Estimates, from a fitted model

Columns: ML-estimated Debye θ [kelvins]; ML-estimated melting point [kelvins]; ML-estimated polycrystalline bulk modulus [GPa]
MgBi2Pd2 156, 940, 80
TbNi6In6 307, 1400, 111
Os3Co4P 397, 1800, 318
LaCuSn3 224, 1100, 69
DyNi3S9 380, 1300, 81
LaSr0.58Ba0.42NiO4 373, 1800, 125
YPd1.6SnPt0.4 201, 1600, 117
Mo0.18W0.82S2 (P6_3/mmc) 269, 1600, 57
SrAl0.82Ga0.18Ge 274, 1300, 50.0
BaCo2Ni9 351, 1500, 135
Sb2Cu 238, 760, 71
FeSb2Os3O10 344, 1300, 135
NaSi0.34Ge0.66 260, 770, 24.3
Fe3Ir 354, 1800, 176
Ca2B2IrO7 478, 1500, 126
AsSe3Sr 197, 970, 31.9
Ag0.38S0.62 184, 760, 34.3
Y3Pt0.6Pr0.4 199, 1400, 49.7
KAsRu 210, 1200, 33.2
ScPdAl 315, 1600, 116
MnGa2Rh 359, 1300, 142
AlC3 634, 1600, 115
SiH11N6O (P-1) 414, 420, 20.2
SnCo3Bi 256, 1200, 127